Approximate values from a learned model:

Be$_2$NI (Pnma), at T = 300 K by ML-r2SCAN => lattice thermal conductivity without isotope scattering 8.2 W/mK